## GaNbO4 [C2/c]
ML-r²SCAN shifted to the HSE06 gap+SOC results
birefringence at long wavelengths: 0.137

## CaMg7Zn7FeO16 [P21/m]
ML-r²SCAN+U shifted to the HSE06 gap results
birefringence at long wavelengths: 0.0218

## In2CaCl4 [C2/m, monoclinic]
ML-r²SCAN+rVV10 shifted to the HSE06 gap results
birefringence at long wavelengths: 0.074

## PbIBrO6 [P-1]
ML-r²SCAN+rVV10 shifted to the HSE06 gap results
birefringence at long wavelengths: 0.141

## Ni2Mo3O12 [Pbcn]
ML-r²SCAN+U shifted to the HSE06 gap results
birefringence at long wavelengths: 0.033

## FeCa14AgO16 [Pmmm, orthorhombic]
ML-r²SCAN+U shifted to the HSE06 gap results
birefringence at long wavelengths: 0.0267

## SrY4Ni3O10 [C2/m]
ML-r²SCAN+U shifted to the HSE06 gap results
birefringence at long wavelengths: 0.060

## Mn4RbK3As4 [R3m, rhombohedral]
ML-r²SCAN+rVV10 shifted to the HSE06 gap results
birefringence at long wavelengths: 0.207

## LaInGeSe4 [P21]
ML-r²SCAN+rVV10 shifted to the HSE06 gap results
birefringence at long wavelengths: 0.152

## PbMn2I6 [C2/m]
ML-r²SCAN+U+rVV10 shifted to the HSE06 gap results
birefringence at long wavelengths: 0.079

## TiLi2K2GeO6 [P-1, triclinic]
ML-r²SCAN shifted to the HSE06 gap results
birefringence at long wavelengths: 0.054

## CuY2S4 [P21/c, monoclinic]
ML-r²SCAN shifted to the HSE06 gap results
birefringence at long wavelengths: 0.076